Machine-learning estimates, not calculations

| Formula | Theory | Remark | Result |
|---|---|---|---|
| LaCd(110) on top of ZnSnF6(01-12) | ML-r2SCAN+rVV10 | this method failed a lab check: work of separation | ideal work of separation (W_sep) 3.56 J m⁻² |
| ZrPtGe(001) on top of PtTe2(0001) | ML-r2SCAN+rVV10 | - | ideal work of separation (W_sep) 1.41 J m⁻² |
| WTe2(001) on top of Co2Al9(101) | ML-r2SCAN+rVV10 | - | ideal work of separation (W_sep) 1.15 J m⁻² |
| Pbcn W2C(010) on Im-3m Li(100) | ML-r2SCAN+rVV10 | - | ideal work of separation (W_sep) 3.01 J m⁻² |
| R-3m Sb(0001) on I-42m Cu2ZnGeS4(001) | ML-r2SCAN+rVV10 | this method failed a lab check: work of separation | ideal work of separation (W_sep) 0.5 J m⁻² |
| DyH2(110) on top of CdTe(110) | ML-r2SCAN+rVV10 | this method failed a lab check: work of separation | ideal work of separation (W_sep) 1.06 J m⁻² |
| Fd-3m YNi2(100) on Immm Ti3B4(001) | ML-r2SCAN+rVV10 | - | ideal work of separation (W_sep) 3.3 J m⁻² |
| TiB(101) on top of LaSe(100) | ML-r2SCAN+rVV10 | - | ideal work of separation (W_sep) 1.89 J m⁻² |
| F-43m SiGe(110) on F-43m YPtSb(110) | ML-r2SCAN+rVV10 | - | ideal work of separation (W_sep) 1.87 J m⁻² |
| La(111) on TaN(10−10) (tungsten carbide structure) | ML-r2SCAN+rVV10 | this method has passed no lab check, and failed one on pairs that react | separation work 2.71 J m⁻² |
| WB(001) on top of rhombohedral Al2O3(01-12) | ML-r2SCAN+rVV10 | this method failed a lab check: work of separation | ideal work of separation (W_sep) 1.56 J m⁻² |
| Pm-3m CuAu3(111) on P2/c ZnWO4(010) | ML-r2SCAN+rVV10 | this method failed a lab check: work of separation | ideal work of separation (W_sep) 0.65 J m⁻² |
| PdSi(101) on top of K2PdCl4(100) | ML-r2SCAN+rVV10 | this method failed a lab check: work of separation | ideal work of separation (W_sep) 0.4 J m⁻² |
| Co2MnGe(100) on top of NaTmS2(10-14) | ML-r2SCAN+rVV10 | this method failed a lab check: work of separation | ideal work of separation (W_sep) 1.86 J m⁻² |
| Sr(001) on top of C40-structured NbSi2(0001) | ML-r2SCAN+rVV10 | this method has passed no lab check, and failed one on pairs that react | separation work 1.76 J m⁻² |
| TaIrTe4(001) on top of BiI3(0001) | ML-r2SCAN+rVV10 | this method failed a lab check: work of separation | ideal work of separation (W_sep) 0.23 J m⁻² |
| C2/m NbSb2(20-1) on Fd-3m LuRh2(100) | ML-r2SCAN+rVV10 | - | ideal work of separation (W_sep) 2.67 J m⁻² |
| NiSi2(111) on top of V3Si(100) | ML-r2SCAN+rVV10 | - | ideal work of separation (W_sep) 3.6 J m⁻² |
| Sb(0001) on Mo-ended MoB2(0001) (rhombohedral MoB2 structure) | ML-r2SCAN+rVV10 | this method has passed no lab check, and failed one on pairs that react | separation work 2.03 J m⁻² |
| Fd-3m YNi2(110) on Ima2 Ca2Al2O5(010) | ML-r2SCAN+rVV10 | this method failed a lab check: work of separation | ideal work of separation (W_sep) 2.1 J m⁻² |
| Fm-3m K2S(110) on I-42d CuInTe2(110) | ML-r2SCAN+rVV10 | - | ideal work of separation (W_sep) 0.58 J m⁻² |
| Se(10-10) on top of CuGaS2(101) | ML-r2SCAN+rVV10 | - | ideal work of separation (W_sep) 0.45 J m⁻² |
| HoHg(100) on top of V3Sn(100) | ML-r2SCAN+rVV10 | - | ideal work of separation (W_sep) 3.12 J m⁻² |
| Pd5B2(100) on top of Pd3Sn(111) | ML-r2SCAN+rVV10 | - | ideal work of separation (W_sep) 2.87 J m⁻² |